Estimated by a model fitted to DFT

| crystal | space group | system | method | diffusion barrier [eV] |
|---|---|---|---|---|
| GeO2 | P42/mnm | vacancy-assisted Fe on Ge sites (with V_Ge) in the 0 charge state, rutile | ML-HSE06 | 3.18 |